Surrogate-model predictions

formula	method	remark	ideal work of separation [J/m2]
VRh₃(110) [Pm3̄m]/Gd₂BiO₂(103) [I4/mmm]	ML-r2SCAN+rVV10	-	2.5
Y(0001) on La2SiO5(−101) (X1 oxyorthosilicate structure)	ML-r2SCAN+rVV10	this method failed a lab check: a work of adhesion's change between two substrates	1.5
Zr₅Al₃C(0001) [P6₃/mcm]/Sr₂NI(0001) [R3̄m]	ML-r2SCAN+rVV10	this method failed a lab check: work of separation	0.8
CaSnO₃(011̄2) [R3̄]/AgGaS₂(101) [I4̄2d]	ML-r2SCAN+rVV10	-	1
I-4 Zr3Te(110) on Cmce CoGe2(201)	ML-r2SCAN+rVV10	-	4.7
C2/m TaAs2(20-1) on P63/mmc Ho(10-11)	ML-r2SCAN+rVV10	-	3.3
Pt₃Si(101̄) [C2/m]/InGaSb₂(100) [P4̄m2] [zincblende (110)]	ML-r2SCAN+rVV10	this method failed a lab check: work of separation	1.8
Cu₃Ge(001) [Pmmn]/Mo₂N(100) [I4₁/amd]	ML-r2SCAN+rVV10	-	2.8
SrHCl(001) [P4/nmm]/Sm₂O₂S(0001) [P3̄m1]	ML-r2SCAN+rVV10	-	0.3
LiRhO₂(101̄4) [R3̄m]/CdS(100) [F4̄3m]	ML-r2SCAN+rVV10	-	1.1
Fm-3m CaSe(100) on F-43m BeTe(100)	ML-r2SCAN+rVV10	-	0.8
PtSn(101̄0) [P6₃/mmc]/Nb(110) [Im3̄m]	ML-r2SCAN+rVV10	-	2.9
Ti₃Al(0001) [P6₃/mmc]/SrCN₂(011̄2) [R3̄m]	ML-r2SCAN+rVV10	this method failed a lab check: work of separation	1.3
Ta₂GaC(0001) [P6₃/mmc]/Cu₃Sn(001) [Pmmn]	ML-r2SCAN+rVV10	-	3.7
ThTe(110) [Pm3̄m]/MoO₃(100) [Pnma]	ML-r2SCAN+rVV10	this method failed a lab check: work of separation	2.6
Pm-3m ThRh3(100) on Fm-3m Ac(111)	ML-r2SCAN+rVV10	-	4.2